MgMnSi4O10 (space group P4/ncc) was studied in ML-r2SCAN+U, where its effective hole mass for density of states calculations equals 18 mₑ.
I12NO2Y7 (space group P-1, no. 2) was studied in ML-r2SCAN+rVV10, where its effective hole mass for density of states calculations equals 6 mₑ.
CdCl3CuF3 (space group Imm2, no. 44) was studied in ML-r2SCAN+rVV10, where its effective hole mass for density of states calculations equals 4 mₑ.
iron tin molybdenum oxide (FeSnMoO6) (space group P4_2nm, no. 102) was studied in ML-r²SCAN, where its effective hole mass for density of states calculations equals 12 mₑ.
Within ML-r2SCAN+rVV10, NaMgAlSb2 (space group C2) is found to have an effective hole mass for density of states calculations of 1.1 mₑ.
Within ML-r2SCAN+U, Co3Fe4O24V6 (space group P-1, no. 2) is found to have an effective hole mass for density of states calculations of 10 mₑ.
ClH8I8N3Se (space group P-1, no. 2) was studied in ML-r2SCAN+rVV10, where its effective hole mass for density of states calculations equals 2.8 mₑ.
Li2O18P6Sn (space group P1, no. 1) was studied in ML-r²SCAN, where its effective hole mass for density of states calculations equals 13 mₑ.